Surrogate-model predictions

According to surrogate HSE06, Nb on Al's site next to interstitial H in α-Al2O3 (R-3c) has an E_bind for (Nb_Al–H_i)^{+1} from Nb_Al^{0} + H_i^{+1} (> 0 is attractive) of 1.15 eV.

At the estimated HSE06 level, Bi on Si's site next to interstitial Na in diamond cubic Si (Fd-3m) shows an E_bind for (Bi_Si–Na_i)^{0} from Bi_Si^{0} + Na_i^{+1} + e⁻ (> 0 is attractive) of 0.18 eV.

According to estimated HSE06, a titanium–arsenic defect pair (Ti_i–As_Ti) in anatase titanium(IV) oxide has an E_bind for neutral pair from neutral constituents (> 0 is attractive) of 1.56 eV.

At the surrogate HSE06 level, a rhenium–fluorine defect pair (ReGa–FO) in monoclinic gallium sesquioxide shows an E_bind for n-type limit, EF = Ec (> 0 is attractive) of 0.03 eV.

According to surrogate HSE06, a lithium–arsenic defect pair (Li_i–As_Si) in zinc-blende Si0.5Ge0.5 (ordered alloy structure) has an E_bind for EF = Ev + Eg/2 (> 0 is attractive) of -0.35 eV.

At the ML-predicted HSE06 level, Na on Zn's site next to interstitial O in zinc-blende ZnS (F-43m) shows an E_bind for neutral pair from neutral constituents (> 0 is attractive) of 1.21 eV.

At the ML-predicted HSE06 level, a gallium–arsenic defect pair (GaY–AsY) in C-type yttrium sesquioxide shows an E_bind for (As_Y–Ga_Y)^{+2} from As_Y^{+2} + Ga_Y^{0} (> 0 is attractive) of 0.71 eV.

According to surrogate HSE06, a lithium–hafnium defect pair (Li_i–Hf_W) in tungstenite (tungsten(IV) sulfide) (P63/mmc, #194) has an E_bind for (Hf_W–Li_i)^{-1} from Hf_W^{-2} + Li_i^{+1} (> 0 is attractive) of 1.02 eV.